* K5O2Br3 (P6_3): ML-r2SCAN+rVV10 bulk modulus 17.5 GPa
* La2CaTe3 (10-12) surface (P-3m1): ML-DFT-r2SCAN surface energy 0.42 J/m2